Estimated by a model fitted to DFT

monoclinic hafnium oxide (P2₁/c), Hf-site Be next to Hf-site Sc by estimated HSE06 (remark: shallow levels aren't counted) → (3-/-) level relative to the valence band maximum 1.81 eV
α-quartz silica, O-site F next to an O self-interstitial by estimated HSE06 (remark: shallow levels aren't counted) → (-/0) level relative to the valence band maximum 2.4 eV
wurtzite GaN (P63mc), Mo on Ga's site next to interstitial C by ML-estimated HSE06 (remark: shallow levels aren't counted) → (2+/3+) level relative to the valence band maximum 0.82 eV
2H-MoS2 (P63/mmc), Al on Mo's site next to a vacancy of Mo by estimated HSE06 (remark: shallow levels aren't counted) → (2-/-) level relative to the valence band maximum 0.48 eV
sapphire (alumina), Al-site Mg next to interstitial C by surrogate HSE06 (remark: shallow levels aren't counted) → (-/0) level relative to the valence band maximum 4.4 eV
rhombohedral LaAlO3 (R-3c), P on La's site next to interstitial C by surrogate HSE06 (remark: shallow levels aren't counted) → (4+/6+) level relative to the valence band maximum 1.68 eV
wurtzite aluminum nitride (P6₃mc), Al-site Ga next to interstitial Na by surrogate HSE06 (remark: shallow levels aren't counted) → (-/+) level relative to the valence band maximum 5.26 eV
β-gallium oxide, Ga-site Re next to an O vacancy by surrogate HSE06 (remark: shallow levels aren't counted) → (4+/5+) level relative to the valence band maximum 1.03 eV
cubic yttrium oxide (Ia3̄), Y-site Hf next to Y-site In by surrogate HSE06 (remark: shallow levels aren't counted) → (-/+) level relative to the valence band maximum 4.99 eV
4H-silicon carbide (P6₃mc), C-site F next to C-site Mg by ML-predicted HSE06 (remark: shallow levels aren't counted) → (+/2+) level relative to the valence band maximum 0.62 eV
beta-silicon nitride, Si-site As next to Si-site Ti by ML-HSE06 (remark: shallow levels aren't counted) → (2-/-) level relative to the valence band maximum 4.14 eV
cubic scandium oxide, Sc-site In next to interstitial F by ML-predicted HSE06 (remark: shallow levels aren't counted) → (0/+) level relative to the valence band maximum 0.77 eV